# Predictions of a model fitted to DFT for real and hypothetical materials (not simulated directly)

Formula & Space group & Case & Theory & Remark & Result \\
\hline
BP (110)/TiZn3 interface & - & - & ML-r2SCAN & - & interface energy E_int 1.22 J/m2 \\
CoGa(BO3)2 & R-3 & antisite boron on the gallium sublattice & ML-r2SCAN+rVV10 with HSE06 band edges & further charges may be stable & ε(0/-) − E_v 4.01 eV \\
SmSF (001) [P4/nmm] deposited on Sr3As4 (110) [Fdd2] & - & - & ML-r2SCAN+rVV10 with HSE06 band edges & 4f levels left out & valence band offset E_v(SmSF) − E_v(Sr3As4) -1.87 eV \\
NaBrF6 & C2/m & - & ML-r2SCAN & - & hole effective mass m_p* 5.3 m_0 \\